Estimates, from a fitted model

Thanks — so Bi2 P3 Se2 has an ML-estimated ionization energy of 5.49 eV, right?